Estimates, from a fitted model

# ML-estimated atomic volume [Å^3]; ML-estimated shear modulus [GPa]; ML-estimated θ_D [kelvin]; ML-estimated energy of formation [eV/atom]
Tm₀.₉₇Er₀.₀₃As 23.5 57 294 -1.6
Ti₂MnCuO₆ 10.49 65 515 -2.6
Na₄GeSe₄ 25.9 10.0 203 -1.1
CuH₄SN₂Cl₂O₃ 12.67 9.5 266 -0.63
Ge₂OsO₆ 10.45 90 509 -1.6
KFeC₆N₃S₃ 20.2 8.1 232 0.07
SrMo₂S₂O₁₁ (space group P1̄) 14.20 23.8 329 -1.9
Ca₅Er₆Ga₃₀Si₆Ni₃ 18.37 44.5 310 -0.50
Gd₂SnO₅ (space group Pbam) 13.92 67 393 -3.2
Al0.33Ga0.67N 11.13 120 695 -1.0
Li₈Ca₄Al₃VN₁₀ 11.28 65 657 -1.1
TiAg8Se6 21.7 14.1 159 -0.34
SrB₂C₂ 11.67 85 661 -0.39
KVH₂O₄ 12.73 13.4 320 -1.9
Rb2Ga2S5 26.9 12.0 205 -1.2
LuB₄Re₄ 11.97 130 405 -0.43